# Surrogate-model predictions for materials that may not exist (not simulated directly)

With ML-r²SCAN with HSE06 band edges, we obtain for an oxygen vacancy in MgAl2O4 (space group C2/c) (remark: further charges may be stable) an ε(0/+1) − Ev of 3.88 eV.